monoclinic Ba₂MnP₂O₈(OH) (P2₁/m, #11) / ML-r2SCAN+U / hole effective mass: 5.5 m0
C16H15CdClIr2O2Se (P-1) / ML-r2SCAN+rVV10 / hole effective mass: 10.0 m0
tetragonal Cu₂MnZrS₄ (I-42m, #121) / ML-DFT-r2SCAN / hole effective mass: 3.03 m0
monoclinic Na₂SrMgSnTe₅ (Cm, #8) / ML-r2SCAN+rVV10, without spin-orbit coupling, averaged at 300 K, over all directions / ⟨m_h*⟩: 0.78 m0
monoclinic Sr₂LaNbO₆ (P2₁/c, #14) / ML-DFT-r2SCAN / hole effective mass: 5.1 m0
orthorhombic SrTeS₃ (Pnma, #62) / ML-r2SCAN+rVV10 / hole effective mass: 1.04 m0
triclinic Se₁₀H₁₀O₄Cr₂ (P-1, #2) / ML-r2SCAN+rVV10 / hole effective mass: 2.16 m0
Hg2Sb2O7 (Fd-3m) / ML-r2SCAN+rVV10 / hole effective mass: 4.0 m0
monoclinic ScSnF₅ (C2/c, #15) / ML-DFT-r2SCAN / hole effective mass: 2.26 m0
NaAcTe2 (R-3m) / ML-r2SCAN+rVV10 / hole effective mass: 1.01 m0
monoclinic ScInCrCl₆ (C2, #5) / ML-r2SCAN+U+rVV10 / hole effective mass: 8.6 m0
rhombohedral TlPbBiMg₃In₂O₁₂ (R3, #146) / ML-DFT-r2SCAN / hole effective mass: 4.9 m0
trigonal CsSc₃(SeO₃)₂F₆ (P-3m1, #164) / ML-DFT-r2SCAN / hole effective mass: 7.4 m0
orthorhombic Zn₃NiO₄ (Pnma, #62) / ML-r2SCAN+U / hole effective mass: 2.53 m0
cubic LaAu₃Sc₄O₁₂ (Im-3, #204) / ML-DFT-r2SCAN / hole effective mass: 2.34 m0
triclinic C₁₁H₉ClN₂Zn₄ (P-1, #2) / ML-r2SCAN+rVV10 / hole effective mass: 4.9 m0
rhombohedral NiWO₃ (R-3, #148) / ML-r2SCAN+U / hole effective mass: 4.1 m0
Na4SeS (P4/mmm) / ML-r2SCAN+rVV10 / hole effective mass: 2.51 m0
tetragonal RbKIn₂Cl₈ (I-4, #82) / ML-r2SCAN+rVV10 / hole effective mass: 9.1 m0
CdV2O6 (P212121) / ML-DFT-r2SCAN / hole effective mass: 5.5 m0
triclinic C₁₃H₁₇BO₃ (P-1, #2) / ML-DFT-r2SCAN / hole effective mass: 8.9 m0
monoclinic Ba₂AgRuF₁₀ (C2/c, #15) / ML-DFT-r2SCAN / hole effective mass: 11.0 m0
trigonal BaRhV₂O₈ (P-3, #147) / ML-DFT-r2SCAN / hole effective mass: 7.8 m0
monoclinic Ba₄Ag₃TeO₆F₅ (P2₁/m, #11) / ML-DFT-r2SCAN / hole effective mass: 2.28 m0